ML-DFT (r2SCAN) predicts that crystalline Ru3Ta on amorphous HfO2 with 4.5 O/nm² between them (remark: a learned potential made the glass; this method failed a lab check) has a gate electrode EWF of 4.50 eV.